Surrogate-model predictions

Task: estimate the ML-predicted HSE06 result for the nearest-neighbour configuration of substitutional O on the N site and the O_N substitutional defect in wurtzite AlN (P63mc) (remark: shallow levels aren't counted).
Answer: +2/0 transition level relative to the CBM (downward) 1.34 eV

Q: What does ML-estimated HSE06 give for Se in place of one S atom beside C on the S site in 2H-WS2 (P63/mmc) (remark: shallow levels aren't counted)?
A: The ε(0/-1) measured down from the conduction band edge is 0.94 eV.

Q: What does estimated HSE06 give for Te on O's site next to interstitial Li in α-Al2O3 (R-3c) (remark: shallow levels aren't counted)?
A: The depth of the +3/+2 level below the CBM is 6.71 eV.

Q: What does ML-predicted HSE06 give for Li replacing a Si atom paired with substitutional Te on the N sublattice in β-Si3N4 (P63/m) (remark: shallow levels aren't counted)?
A: The transition level below conduction band (+1/0) is 4.47 eV.